Estimates for ideal, clean interfaces

P213 RuGe(100) on I4/mmm Ca2ZnN2(001)
functional: ML-estimated r²SCAN+rVV10
work of separation W_sep: 1.86 J m-2

Fm-3m TiC(100) on Cmc21 WP2(021)
functional: ML-estimated r²SCAN+rVV10
work of separation W_sep: 1.63 J m-2

TaTe2(20-1) (C2/m)/Hf5Si3(10-11) (P6_3/mcm) interface
functional: ML-estimated r²SCAN+rVV10
work of separation W_sep: 1.6 J m-2

ZrMo2(100) (Fd-3m)/LaMg(110) (Pm-3m) interface
functional: ML-estimated r²SCAN+rVV10
work of separation W_sep: 2.71 J m-2

In(001) (I4/mmm)/ZrO2(110) (P2_1/c) interface
functional: ML-estimated r²SCAN+rVV10
remark: this method failed a lab check: work of separation
work of separation W_sep: 0.74 J m-2

MoB(001) (I4_1/amd)/Nb3Al2C(100) (P4_132) interface
functional: ML-estimated r²SCAN+rVV10
work of separation W_sep: 4.27 J m-2

PdCoO2(0001) (R-3m)/LaRh(001) (Cmcm) interface
functional: ML-estimated r²SCAN+rVV10
work of separation W_sep: 4.14 J m-2

MoS2(0001) (P6_3/mmc)/K3Bi(0001) (P6_3/mmc) interface
functional: ML-estimated r²SCAN+rVV10
work of separation W_sep: 0.45 J m-2

Pm-3m YMg(111) on I4/mmm MoSi2(001)
functional: ML-estimated r²SCAN+rVV10
work of separation W_sep: 2.84 J m-2

K(110)/BaO-terminated BaTiO3(001) interface
functional: ML-estimated r²SCAN+rVV10
remark: this method failed a lab check: a work of adhesion's change between two substrates
work of separation W_sep: 0.22 J m-2

Cu15Si4(110) (I-43d)/CoGe2(201) (Cmce) interface
functional: ML-estimated r²SCAN+rVV10
work of separation W_sep: 2.44 J m-2

TiRe(110) (Pm-3m)/SrS2(100) (I4/mcm) interface
functional: ML-estimated r²SCAN+rVV10
remark: this method failed a lab check: work of separation
work of separation W_sep: 3.02 J m-2

Ba5Nb4O15(0001) (P-3m1)/CaPtF6(01-12) (R-3) interface
functional: ML-estimated r²SCAN+rVV10
work of separation W_sep: 0.55 J m-2

CdZnTe2(100) (P-4m2) [zincblende (110)]/RbTbS2(10-14) (R-3m) interface
functional: ML-estimated r²SCAN+rVV10
work of separation W_sep: 0.4 J m-2

LaMg3(111) (Fm-3m)/GaGeTe(0001) (R-3m) interface
functional: ML-estimated r²SCAN+rVV10
remark: this method failed a lab check: work of separation
work of separation W_sep: 0.9 J m-2

ScPd3(111) (Pm-3m)/TiSe2(0001) (P-3m1) interface
functional: ML-estimated r²SCAN+rVV10
work of separation W_sep: 1.55 J m-2